# Learned estimates of DFT results

Task: estimate the ML-r2SCAN meta-GGA result for HfPbO₄ (P1̄, triclinic).
Answer: static relative permittivity 23.2

Task: estimate the ML-r2SCAN+rVV10 result for CsMgCd₂Sb₂P₅ (I4₁/acd, tetragonal) (remark: without LO-TO splitting).
Answer: top zone-centre optical mode 385 cm-1

Task: estimate the ML-r2SCAN with HSE06 band edges result for a vacancy on the O sublattice (V(O)) in SrYPuO₆ (P3̄1c, trigonal) (at the allowed chemical potentials that minimize its formation energy) (remark: further charges may be stable).
Answer: midgap formation energy 0.73 eV

Task: estimate the ML-r2SCAN meta-GGA result for Mn3Cr6Os2Rh9 (P42/nnm).
Answer: shear modulus G 116 GPa